Estimates, from a fitted model

Columns: ML-estimated thermal conductivity [W/(m K)]; ML-estimated mean atomic volume [Å³/atom]; ML-estimated formation enthalpy [eV/atom]; ML-estimated bulk modulus [GPa]
Ag<sub>2</sub>Hg<sub>3</sub>Se<sub>4</sub> (silver mercury selenide), 0.43 25 -0.20 42.4
As1 Be1 P1 Sn1, 11 21 -0.24 73
Cl2 H1 Rb1, 1.1 26 -1.54 13.6
Ba1 Ge1 S3, 1.1 27 -1.37 30.0
ZnSnP<sub>1.3</sub>As<sub>0.7</sub>, 3.5 23 -0.29 68
CrAs2 (Cmc21), 5.7 16.0 -0.22 123
Cs1 Ge1 S3, 1.0 30 -0.90 13.0
Bi2 Co1 O4, 1.9 15.2 -1.28 57